Neural-network predictions (not first-principles results).

compound; method; remark; predicted Eg (Tauc) [eV]
a-Se40Ge39Sb11Te10; ML-r²SCAN with HSE06's shift; "a learned potential made the glass; this method failed a lab check"; 0.7
a-Al0.78B0.22O0.6N0.6; ML-r²SCAN with HSE06's shift; "a learned potential made the glass; this method failed a lab check"; 4.6
a-Si0.92Al0.08O0.22N1.16; ML-r²SCAN with HSE06's shift; "a learned potential made the glass; this method failed a lab check"; 4.7
amorphous Y2O3-doped Nb2O5 (20 mol% Y2O3); ML-r²SCAN with HSE06's shift; "a learned potential made the glass; this method failed a lab check"; 4.3
amorphous Bi2O3/In2O3-doped BaO (6.6 mol% Bi2O3 and 3.3 mol% In2O3); ML-r²SCAN with HSE06's shift; "a learned potential made the glass; this method failed a lab check"; 3.1
amorphous BaO/ZnO/B2O3-doped SiO2 (16.4 mol% BaO, 5.1 mol% ZnO and 2.6 mol% B2O3); ML-r²SCAN with HSE06's shift; "a learned potential made the glass; this method failed a lab check"; 6.2
amorphous As23Mg14Se63; ML-r²SCAN with HSE06's shift; "a learned potential made the glass; this method failed a lab check"; 1.8
amorphous WO3-doped SiO2 (20 mol% WO3); ML-r²SCAN with HSE06's shift; "a learned potential made the glass; this method failed a lab check"; 4.7
amorphous Ge26In13Ca37Se24; ML-r²SCAN with HSE06's shift; "a learned potential made the glass; this method failed a lab check"; 1.5
a-Si0.88Al0.12O1.01N0.62; ML-r²SCAN with HSE06's shift; "a learned potential made the glass; this method failed a lab check"; 5.4
a-Al2O3-Ta2O5-HfO2 (29.5 mol% Ta2O5 and 21.4 mol% HfO2, balance Al2O3); ML-r²SCAN with HSE06's shift; "a learned potential made the glass; this method failed a lab check"; 5.0
a-Ga2O3-SiO2-WO3-In2O3 (30.2 mol% Ga2O3, 17.4 mol% WO3 and 4 mol% In2O3, balance SiO2); ML-r²SCAN with HSE06's shift; "a learned potential made the glass; this method failed a lab check"; 4.5
a-B0.38Y0.36Si0.26O0.78N0.57; ML-r²SCAN with HSE06's shift; "a learned potential made the glass; this method failed a lab check"; 4.5
amorphous Ta65Ti22Nb13 oxide; ML-r²SCAN with HSE06's shift; "a learned potential made the glass; this method failed a lab check"; 4.3
a-Ge0.96Sn0.04O1.41N0.4; ML-r²SCAN with HSE06's shift; "a learned potential made the glass; this method failed a lab check"; 3.6
a-SiO2-B2O3-P2O5-Al2O3 (17 mol% B2O3, 11.1 mol% P2O5 and 2.6 mol% Al2O3, balance SiO2); ML-r²SCAN with HSE06's shift; "a learned potential made the glass; this method failed a lab check"; 7.9
a-Se48As47Nb5; ML-r²SCAN with HSE06's shift; "a learned potential made the glass; this method failed a lab check"; 1.3
amorphous Hf3Se62Te35; ML-r²SCAN with HSE06's shift; "a learned potential made the glass; this method failed a lab check"; 0.8
a-B2O3-Ta2O5 (48 mol% Ta2O5, balance B2O3); ML-r²SCAN with HSE06's shift; "a learned potential made the glass; this method failed a lab check"; 5.0
amorphous Si72Nb14P14 oxide; ML-r²SCAN with HSE06's shift; "a learned potential made the glass; this method failed a lab check"; 4.9
amorphous B2O3/K2O-doped SiO2 (10.1 mol% B2O3 and 8.3 mol% K2O); ML-r²SCAN with HSE06's shift; "a learned potential made the glass; this method failed a lab check"; 7.2
amorphous Si55Al40Zr5 oxide; ML-r²SCAN with HSE06's shift; "a learned potential made the glass; this method failed a lab check"; 5.9
amorphous Si50Y26Ba24 oxynitride with 37% N; ML-r²SCAN with HSE06's shift; "a learned potential made the glass; this method failed a lab check"; 4.2
a-Se66Te28Zr6; ML-r²SCAN with HSE06's shift; "a learned potential made the glass; this method failed a lab check"; 0.9
In0.7As0.3 metallic glass; ML-r²SCAN with HSE06's shift; "a learned potential made the glass; this method failed a lab check"; 0.5
amorphous Ba53Mn41Si6 oxynitride with 39% N; ML-r²SCAN with HSE06's shift; "a learned potential made the glass; this method failed a lab check"; 3.1
amorphous Sc45Hf33Si22 oxide; ML-r²SCAN with HSE06's shift; "a learned potential made the glass; this method failed a lab check"; 5.7
a-PbO-ZrO2 (49 mol% ZrO2, balance PbO); ML-r²SCAN with HSE06's shift; "a learned potential made the glass; this method failed a lab check"; 3.1
amorphous Nb2O5-doped MgO (19 mol% Nb2O5); ML-r²SCAN with HSE06's shift; "a learned potential made the glass; this method failed a lab check"; 4.5
a-Se54Al40Ge6; ML-r²SCAN with HSE06's shift; "a learned potential made the glass; this method failed a lab check"; 2.3
a-Li0.64La0.36O0.34N0.34; ML-r²SCAN with HSE06's shift; "a learned potential made the glass; this method failed a lab check"; 2.8
a-Bi0.84Al0.16O1.5; ML-r²SCAN with HSE06's shift; "a learned potential made the glass; this method failed a lab check"; 3.1